A machine-learned model estimated all of the following values to approximate the stated functional; they are not calculations or measurements. Some random noise has been added.

Q: What is the ML-estimated HSE06 binding energy (positive if they attract) (between neutral defects) for a complex of Cr on the Ga site and W on the Ga site in GaSb? A: 0.7 eV.
Question: For an extra manganese atom between lattice sites located at the Ge(110)/Cu boundary (remark: an idealized interface), what is the dopant segregation energy in ML-estimated r2SCAN? Answer: about -1.53 eV.
For an As vacancy defect neighboring Cu incorporated on the B sublattice in zinc-blende boron arsenide, the ML-estimated HSE06 pairing energy (neutral pair from neutral constituents, energy cost of separating the pair) is 2.4 eV.
The segregation energy (energy change on moving the dopant from inside the semiconductor to its most stable interface site) that ML-estimated r2SCAN assigns to an interstitial palladium atom located at the Si(110)/Zn boundary (remark: an idealized interface) is -1.41 eV.
For a layer of Sn(100) on a substrate of LiTaO3(11-20) with 1/2 ML of boron sandwiched between them (remark: this method failed a lab check: a work of adhesion's change between two substrates), the ML-estimated r2SCAN+rVV10 work of separation (relaxed separated slabs minus the joined interface, per unit area, with the impurity on its preferred side) is about 0.4 J/m2.
Going by ML-estimated r2SCAN+rVV10, the film-substrate work of separation (including relaxation, with the impurity remaining on the surface where it is more stable) for Cu(111) on B-terminated TaB2(0001) with carbon at an areal density of 13.5 nm^-2 where the two meet (remark: this method has passed no lab check, and failed one on pairs that react) should be 1.0 J/m2.
For the (Ba_Si + Pt_i) complex in β-N4Si3, the binding energy of the complex (neutral defects, > 0 is attractive) at the ML-estimated HSE06 level of theory is about 6.23 eV.
For the Sn(100)/TaC(001) boundary decorated with 1 ML of nitrogen (remark: this method has passed no lab check, and failed one on pairs that react), we find the ML-estimated r2SCAN+rVV10 relaxed separation energy per unit area to be 0.87 J/m2.
The ML-estimated r2SCAN+rVV10 relaxed separation energy per unit area for an overlayer of Nb(110) on baddeleyite-structured HfO2(-111) with boron at a coverage of 0.45 ML at the buried interface (remark: this method failed a lab check: a work of adhesion's change between two substrates) is 1.8 J/m2.
If you need the Eb (> 0 is attractive) for neutral pair from neutral constituents for a substitutional copper dopant paired with manganese in an interstitial position (Cu_C–Mn_i) in diamond (carbon), ML-estimated HSE06 gives 5.4 eV.
The short answer is that the ML-estimated r2SCAN segregation energy (energy change on moving the dopant from inside the semiconductor to its most stable interface site) for one carbon atom in an interstitial position in the interfacial region of amorphous Al2O3/Si3Ge(001) (remark: an idealized interface; a learned potential made the glass) is -4.0 eV.
Note that the ML-estimated HSE06 binding energy (positive if they attract) (between neutral defects) for As on O's site next to C on Sc's site in cubic Sc2O3 (Ia-3) is about 4.8 eV.
ML-estimated r2SCAN | a layer of Bi(0001) on a substrate of baddeleyite-structured ZrO2(-111) with carbon at an areal density of 3.0 nm^-2 sandwiched between them (remark: not checked against measurements) | relaxed work of separation (cost per unit area of detaching the film, with the impurity on the more favourable face) | 0.2 J/m2
With ML-estimated r2SCAN, the segregation energy (minimum dopant energy over interface sites minus its energy within the semiconductor) for one tellurium atom in place of a host Si atom at the boundary between SiGe(001) and a film of Cr (remark: an idealized interface) is about -1.9 eV.
ML-estimated r2SCAN predicts the segregation energy per dopant atom for the sulfur-on-Si substitution at the Si(110) face beneath a layer of Pd (remark: an idealized interface) to be -2.5 eV.
Going by ML-estimated HSE06, the pair binding energy (neutral defects, energy cost of separating the pair) for Re on Si's site next to Zn on Ge's site in zinc-blende SiGe (F-43m, an ordered alloy) should be about 0.5 eV.
